{"compound": "BaB12H12", "space_group": "P31c", "method": "ML-r2SCAN shifted to the HSE06 gap", "birefringence at long wavelengths": 0.0046}
{"compound": "platinum chromium nitride PtCr₇N₁₆", "space_group": "#38", "method": "ML-r2SCAN meta-GGA", "cohesive energy [eV/atom]": 4.47}